Estimated by a model fitted to DFT

[ML-predicted HSE06 hybrid DFT] ferroelectric orthorhombic hafnia, titanium on the hafnium site paired with indium on the hafnium site (TiHf–InHf) (remark: shallow levels aren't counted): transition level above valence band (-1/-2) = 3.95 eV